Calculated results with some random noise added

Calculations on mobile interstitial Co in charge state +2 in HfO2 [P21/c] (monoclinic, unpaired electrons: 1) with approximate r2SCAN (remark: If the spin changes on the way, to 3 unpaired electrons, the barrier in r2SCAN could be as low as 3.10 eV; If the spin changes on the way, to 3 unpaired electrons, the barrier in HSE06 could be as low as 2.89 eV) yield an activation energy for migration (along [1 0 1]) of 3.44 eV. With approximate HSE06, we obtain for the 1NN complex of P at a site normally held by C with a single B atom replacing Si in 4H-SiC [P63mc] (remark: B_Si–P_C(0) can rearrange into a lower defect) an energy lowering upon pairing, B_Si(-1) + P_C(+1) → B_Si–P_C(0) of 1.8 eV.